# Surrogate-model predictions for known or invented materials (not first-principles results)

ML-r²SCAN with HSE06 band edges predicts that P-site C in chalcopyrite SnBeP$_{2}$ (remark: further charges may be stable) has an ε(0/1-) − E$_{v}$ of 0.04 eV.

ML-r²SCAN+rVV10 predicts that α-W(110) grown on tetragonal ZnGeAs$_{2}$(101) (remark: this method failed a lab check) has an ideal work of separation (W$_{sep}$) of 2.70 J m⁻².

ML-r²SCAN+rVV10 predicts that Cd3AsCl2Br (Pm) (at 300 K) has a lattice thermal conductivity κ$_{l}$ in the absence of isotopic disorder of 0.52 W/m·K.

ML-r²SCAN with HSE06 band edges predicts that O-site F in SrSeO$_{3}$ (P2$_{1}$/m) (in the growth that favours it most) (remark: further charges may be stable) has a ΔH$_{f}$ (E$_{F}$ = E$_{VBM}$ + E$_{g}$/2) of 1.48 eV.

ML-r2SCAN meta-GGA gives Ir$_{4}$Ti$_{16}$TaN$_{8}$ (C2/m) a modulus of rigidity (G) of 116 GPa.

ML-r²SCAN+rVV10 predicts that melt-quenched amorphous Hf$_{0.72}$Y$_{0.2}$Si$_{0.08}$O$_{0.815}$N$_{0.723}$ (remark: a learned potential made the glass) has a formation energy relative to the pure elements of -2.73 eV/atom.

ML-r²SCAN+rVV10 predicts that Pd(001) on NiSi$_{2}$(110) (remark: this method failed a lab check) has a separation work of 4.27 J m⁻².

ML-r2SCAN meta-GGA gives the (30-31) surface of In7GaSe8 (P63mc) a surface energy γ of 0.47 J m⁻².

ML-r²SCAN+rVV10 predicts that BiBr$_{2}$Cl (P2$_{1}$/m) has a modulus of rigidity (G) of 8.3 GPa.

ML-r2SCAN meta-GGA gives the (102) surface of SrRhSn3 (I4mm) a surface energy γ of 0.78 J m⁻².

ML-r²SCAN+rVV10 with HSE06 band edges predicts that a D8m V$_{5}$Si$_{3}$(100) contact on tetragonal BAsO$_{4}$(100), lattice match 2 (remark: this method failed a lab check) has an electron injection barrier of 1.70 eV.

ML-r²SCAN+U gives a neutral O monovacancy in CoO$_{2}$ (C2/m) (O-rich) a formation enthalpy of 1.56 eV.

ML-r²SCAN+rVV10 gives AsO2F (P212121) an E$_{form}$ of -1.56 eV/atom.

ML-r²SCAN+rVV10 with HSE06 band edges predicts that In(101) on Mg$_{2}$SiO$_{4}$(100) has an electron injection barrier of 2.96 eV.

ML-HSE06 with spin–orbit coupling gives a SiGe (Ge fraction 0.6875)/Ga heterostructure (substrate: GaAs(110)) (remark: this method failed a lab check) a valence band step from Ga to Si$_{0.3125}$Ge$_{0.6875}$ of 0.18 eV.

ML-r²SCAN+rVV10 predicts that melt-quenched amorphous Si$_{0.69}$Zr$_{0.21}$Y$_{0.1}$O$_{1.542}$N$_{0.272}$ (remark: a learned potential made the glass) has an elastic modulus of 96 GPa.

ML-r2SCAN meta-GGA gives ZrGe$_{4}$O$_{10}$ (P2$_{1}$/c) an E$_{form}$ of -2.20 eV/atom.

ML-r2SCAN meta-GGA predicts that V$_{2}$SrCs$_{2}$O$_{7}$ (C2/c) has a total (electronic + ionic) dielectric constant of 8.3.

an ML model of a dielectric-dependent hybrid with spin–orbit coupling gives a Sr$_{0.5}$Ca$_{0.5}$TiO$_{3}$/NaTaO$_{3}$ heterostructure (substrate: SrGeO$_{3}$(001)) (remark: this method failed a lab check) a conduction band step from Sr$_{0.5}$Ca$_{0.5}$TiO$_{3}$ to NaTaO$_{3}$ of 0.20 eV.

ML-r²SCAN+rVV10 gives bilayer Na2Sn(OH)6 (remark: this method failed a lab check) a work of adhesion (W$_{ad}$) of 0.434 J m⁻².

ML-r²SCAN+rVV10 predicts that Zn$_{4}$RbAs$_{3}$ (001) (P4/mmm) has a VBM depth below vacuum of 1.63 eV.

ML-r²SCAN with HSE06 band edges gives the GdSi–GaN(0001) interface (remark: this method failed a lab check; 4f levels left out) an electron injection barrier of 0.49 eV.

ML-r2SCAN meta-GGA predicts that In$_{14}$Al$_{6}$Y$_{35}$Ge$_{15}$ (11-20) (R3m) has a ΔE_F* (r2SCAN) of -3.17 eV.

ML-r²SCANh predicts that AuZnO$_{2}$ (R-3m) (remark: without LO-TO splitting) has a highest optical phonon frequency at Γ of 661 cm⁻¹.

ML-HSE06 with spin–orbit coupling predicts that a GaN/In$_{0.0625}$Al$_{0.6875}$Ga$_{0.25}$N heterostructure (substrate: ZnO(0001)) (remark: this method failed a lab check) has a conduction band step from GaN to In$_{0.0625}$Al$_{0.6875}$Ga$_{0.25}$N of 0.61 eV.

an ML model of a dielectric-dependent hybrid with spin–orbit coupling predicts that PbTiO3/KTa0.25Nb0.75O3 on Sr0.5Ca0.5SnO3(001) (remark: this method failed a lab check) has a conduction band step from PbTiO$_{3}$ to KTa$_{0.25}$Nb$_{0.75}$O$_{3}$ of -0.35 eV.

ML-r²SCAN+U gives Sb$_{2}$NiO$_{6}$ (110) (P4$_{2}$/mnm) a VBM depth below vacuum of 7.30 eV.

ML-r2SCAN meta-GGA predicts that PtRu$_{3}$Ir$_{2}$Sn$_{3}$ (001) (I4/mmm) has a surface energy γ of 1.11 J m⁻².

ML-r²SCAN+U+rVV10 gives CrInF$_{6}$ (C2/m) (remark: without LO-TO splitting) a highest optical phonon frequency at Γ of 650 cm⁻¹.

ML-r²SCAN+rVV10 with HSE06 band edges predicts that an Ag(111) contact to monolayer InSe (remark: this method failed a lab check) has an electron injection barrier of 0.14 eV.

ML-r²SCAN+rVV10 predicts that Fd-3m YPt2(111) on F-43m GaP(110) (remark: this method failed a lab check) has an ideal work of separation (W$_{sep}$) of 2.30 J m⁻².

ML-r²SCAN+rVV10 gives an AuIn$_{2}$(111) contact to monolayer ZrNCl a work per unit area to rigidly separate the interface of 0.29 J m⁻².